Throughout this document, values are a machine-learned model's estimates of what the named functional would produce, not calculations or measurements. Some random noise has been added.

In the case of the 1NN complex of S on a host lattice site with a single Ga atom replacing Si in Si (Fd-3m), the binding energy (neutral pair relative to its separate neutral parts, positive if bound) from ML-estimated HSE06 is 2.3 eV.
For a single Fe interstitial bound to a vacancy with three Bi on neighbouring lattice sites in germanium, ML-estimated HSE06 gives the interstitial trapping energy (energy before capture minus energy after, neutral charge states throughout) as 1.6 eV.
For the interstitial binding energy (relative to the existing neutral cluster and a distant neutral interstitial, positive if bound) for the W_i defect added to a monovacancy with three Mg substituted in its first shell in Si, the ML-estimated HSE06 value is 2.1 eV.
Applied to germanium containing a single S interstitial attached to a cluster of two Bi substituted next to a vacancy, ML-estimated HSE06 gives the capture energy (drop in energy on adding one neutral interstitial to the neutral cluster) as about 2.3 eV.
The ML-estimated HSE06 functional places the incremental interstitial binding energy for interstitial Fe bound to a single Bi4V defect in Ge (remark: all defects neutral) at 0.52 eV.
Modelling an extra Na atom between lattice sites bound to a vacancy with two Ga on neighbouring lattice sites in silicon with ML-estimated HSE06, one finds that the trap binding energy (last interstitial only, all species neutral, positive if trapped) is about 2.3 eV.
